| Crystal | Symmetry | Functional | Elastic constant (C13) [GPa] |
|---|---|---|---|
| LaPt<sub>2</sub>Sb | Pmmn, orthorhombic | ML-r²SCAN+rVV10 | 88 |
| Y<sub>10</sub>Zn<sub>3</sub>Ag<sub>5</sub>Rh<sub>2</sub> | P312, trigonal | ML-DFT-r2SCAN | 52 |